{"formula": "Au2RhCa8", "sg": "C2/m", "xc": "ML-DFT-r2SCAN", "plasma energy ħω_p [eV]": 2.67}
{"formula": "Pb2HgSb2", "sg": "R-3m", "xc": "ML-DFT-r2SCAN", "plasma energy ħω_p [eV]": 5.73}
{"formula": "In2Tl", "sg": "I4/mmm", "xc": "ML-r2SCAN+rVV10", "plasma energy ħω_p [eV]": 8.92}
{"formula": "Ta4MgSe8", "sg": "P6_3/mmc", "xc": "ML-DFT-r2SCAN", "plasma energy ħω_p [eV]": 1.80}
{"formula": "Pr5CuBi3", "sg": "P63/mcm", "xc": "ML-DFT-r2SCAN", "plasma energy ħω_p [eV]": 2.23}
{"formula": "Mg5PRu4Rh2", "sg": "Imm2", "xc": "ML-DFT-r2SCAN", "plasma energy ħω_p [eV]": 4.20}
{"formula": "Nb5Ta5Ti2", "sg": "P3m1", "xc": "ML-DFT-r2SCAN", "plasma energy ħω_p [eV]": 4.91}
{"formula": "Pu", "sg": "P6_3/mmc", "xc": "ML-DFT-r2SCAN", "plasma energy ħω_p [eV]": 2.53}
{"formula": "Y3GaSr4", "sg": "Pmm2", "xc": "ML-DFT-r2SCAN", "plasma energy ħω_p [eV]": 1.53}
{"formula": "Sn4Mn8CaBa3", "sg": "Pbcm", "xc": "ML-DFT-r2SCAN", "plasma energy ħω_p [eV]": 1.25}
{"formula": "TiMnAl10Ga3", "sg": "Immm", "xc": "ML-DFT-r2SCAN", "plasma energy ħω_p [eV]": 3.78}
{"formula": "Bi4Pd4Zr3", "sg": "Pm", "xc": "ML-DFT-r2SCAN", "plasma energy ħω_p [eV]": 1.37}
{"formula": "Au6Nb2TaMg6F3", "sg": "P1", "xc": "ML-DFT-r2SCAN", "plasma energy ħω_p [eV]": 2.84}
{"formula": "Ru2Sn3Co4Al3", "sg": "Fm-3m", "xc": "ML-DFT-r2SCAN", "plasma energy ħω_p [eV]": 3.55}
{"formula": "W2CoIr2B5", "sg": "Imm2", "xc": "ML-DFT-r2SCAN", "plasma energy ħω_p [eV]": 3.50}
{"formula": "ZnRh3Mg4", "sg": "I4/mmm", "xc": "ML-DFT-r2SCAN", "plasma energy ħω_p [eV]": 4.98}